Properties predicted by machine learning for known or invented materials.

* Th3Fe12H7 [C2/m, No. 12], (0 0 1) face: ML-r²SCAN work function Φ 3.6 eV
* Ga3SbAs2 [I-4m2, No. 119], (1 1 2) face, from the bulk band edges: ML-HSE ionization energy 5.0 eV
* scandium(0001)/Si-terminated pentamolybdenum trisilicide (110) (W5Si3 type) interface: ML-r2SCAN+rVV10 (remark: this method failed a lab check) work of separation 3.6 J/m^2
* Si3AlSn [Cmcm], (170) surface: ML-r²SCAN work function Φ 4.5 eV
* Y8PSe4S3 [R-3m], S migration by the vacancy mechanism, path: the easiest: ML-r2SCAN+rVV10 on a learned potential's paths migration energy barrier 2.6 eV
* La2Zn4SeGe3 [P-4m2, No. 115]: ML-r²SCAN predicted Eg 0.0 eV
* Ir3AlC [Cmcm, No. 63], (0 1 1) face: ML-r²SCAN E_surf 1.9 J/m^2
* P-3m1 CaO2H2(0001) deposited on I4/mcm thallium indium diselenide (100): ML-r2SCAN+rVV10 with HSE06 band edges valence band step from TlInSe2 to CaO2H2 -0.5 eV
* amorphous Sc44Al31Ta25 oxide: ML-HSE (remark: a learned potential made the glass) predicted energy gap including band tails 5.0 eV
* ZnTa2O6 [C2/m], (11-2) surface: ML-r²SCAN ionization energy 7.6 eV
* Tl6PbI8 [Fm-3m, No. 225], (1 0 0) face: ML-r2SCAN+D4 E_surf 0.2 J/m^2
* NaPdP [C2/m, No. 12]: ML-r2SCAN+rVV10 predicted Eg 0.0 eV